| Compound | Method | Interface energy [J/m²] |
|---|---|---|
| RhSn2 on InGaP2(001) | ML-DFT-r2SCAN | 0.8 |
| CoZn13/AlGaSb2(001) interface | ML-DFT-r2SCAN | 0.7 |
| Mo3Ge/N-terminated diamond(110) interface | ML-DFT-r2SCAN | 5.1 |
| Sb/AlGaSb2(110) interface | ML-DFT-r2SCAN | 0.6 |
| RuO2/3C-SiC(001) interface | ML-DFT-r2SCAN | -3.2 |
| LaS/Ge(110) interface | ML-DFT-r2SCAN | 0.7 |
| Pt3Pb on ZnS(001) | ML-DFT-r2SCAN | 0.7 |
| CaGe2/BP(110) interface | ML-DFT-r2SCAN | 0.9 |
| TiAl3/InAlP2(110) interface | ML-DFT-r2SCAN | 0.9 |
| Mo3Si/AlGaN2(0001) interface | ML-DFT-r2SCAN | 1.8 |
| Rh2P/3C-SiC(001) interface | ML-DFT-r2SCAN | 1.3 |
| NiAl/Si(111) interface, with Pt segregation | ML-DFT-r2SCAN | 0.3 |
| ScSi/InAlP2(001) interface | ML-DFT-r2SCAN | -0.4 |
| Mg5Ga2 on InAs(001) | ML-DFT-r2SCAN | 0.0 |
| ErGa3/ZnS(110) interface | ML-DFT-r2SCAN | -0.4 |
| NiGe on InP(001) | ML-DFT-r2SCAN | 1.0 |
| MoIr3/Ge(001) interface | ML-DFT-r2SCAN | 1.0 |
| PtZn/InP(110) interface | ML-DFT-r2SCAN | 0.8 |
| TiAl3 on Ga2AsSb(110) | ML-DFT-r2SCAN | 1.0 |
| GdB2 on BAs(001) | ML-DFT-r2SCAN | 0.7 |
| Ca5Au3 on Ge(110) | ML-DFT-r2SCAN | -0.2 |
| NiP/AlGaN2(000-1) interface | ML-DFT-r2SCAN | 1.7 |
| V2Ga5/InGaP2(001) interface | ML-DFT-r2SCAN | 0.8 |
| Mg/InAs(110) interface | ML-DFT-r2SCAN | -0.5 |
| ZrC/CdSe(10-10) interface | ML-DFT-r2SCAN | 0.2 |
| Ni2B on ZnO(0001) | ML-DFT-r2SCAN | 1.6 |
| VPd2/3C-SiC(001) interface | ML-DFT-r2SCAN | 1.2 |
| HfRh/GaN(000-1) interface | ML-DFT-r2SCAN | 0.5 |
| LaZn/AlSb(001) interface | ML-DFT-r2SCAN | -1.1 |
| La/GaN(000-1) interface | ML-DFT-r2SCAN | -1.3 |
| TaPt2/InGaP2(001) interface | ML-DFT-r2SCAN | 0.9 |
| HfNi2Si2 on H-terminated diamond(111) | ML-DFT-r2SCAN | 0.9 |